Estimates for ideal, clean interfaces

We ran ML-estimated r2SCAN+rVV10 on a tetragonal SrAu₂O₄(112)/monoclinic ZnV₂O₆(10-1) junction and found that its work of separation is 0.98 J/m². When an orthorhombic BaPdS₂(110)/SiC(111)B [F-43m] junction is calculated with ML-estimated r2SCAN+rVV10, the work of separation is 1.29 J/m². When an orthorhombic Gd₃NbO₇(010)/tetragonal BaO₂(001) junction is calculated with ML-estimated r2SCAN+rVV10, the work of separation is 0.72 J/m². When Pm-3m Sc3InN(100) on P21/c Co2Al9(001) is calculated with ML-estimated r2SCAN+rVV10, the work of separation is 2.99 J/m². We ran ML-estimated r2SCAN+rVV10 on a cubic Ta₃Al₂C(100)/cubic Nb₃Ge(100) junction and found that its work of separation is 4.79 J/m². When a CsCl-type YAg(100)/rhombohedral RbTbS₂(10-14) junction is calculated with ML-estimated r2SCAN+rVV10 (remark: this method failed a lab check: work of separation), the work of separation is 1.45 J/m². We ran ML-estimated r2SCAN+rVV10 on a B2 HoHg(111)/tetragonal Ti₅Te₄(110) junction and found that its work of separation is 1.47 J/m². When a SiO₂(100) [P4₁2₁2]/hexagonal MnTe(10-10) junction is calculated with ML-estimated r2SCAN+rVV10, the work of separation is 1.85 J/m². We ran ML-estimated r2SCAN+rVV10 on a cubic TiIr₃(100)/inverse perovskite K₃AuO(110) junction (remark: this method failed a lab check: work of separation) and found that its work of separation is 0.76 J/m². We ran ML-estimated r2SCAN+rVV10 on the OsO₂(110)–Sb(0001) interface (remark: this method has passed no lab check, and failed one on pairs that react) and found that its work of separation is 1 J/m². When P21/c PrCuS2(001) on Pnma CuSbS2(001) is calculated with ML-estimated r2SCAN+rVV10, the work of separation is 0.5 J/m². We ran ML-estimated r2SCAN+rVV10 on a hexagonal Nb₃Se₄(10-10)/hexagonal YSi₂(11-20) junction and found that its work of separation is 1.28 J/m². We ran ML-estimated r2SCAN+rVV10 on a cubic CsF(100)/NaCl-type KI(110) junction and found that its work of separation is 0.23 J/m². When a cubic TiRu(110)/hexagonal TaS₂(0001) junction is calculated with ML-estimated r2SCAN+rVV10, the work of separation is 2.64 J/m². We ran ML-estimated r2SCAN+rVV10 on an α-Ti₃SiC₂(0001)/Nowotny–Juza LiZnP(110) junction (remark: this method failed a lab check: work of separation) and found that its work of separation is 2.76 J/m². We ran ML-estimated r2SCAN+rVV10 on a cubic MgAu(100)/TiSi₂(010) [Cmcm] junction and found that its work of separation is 2.4 J/m².